## CsCuC2 (No. 123)
ML-r2SCAN shifted to the HSE06 gap results
real part of the refractive index at 589 nm with the electric field perpendicular to c: 1.76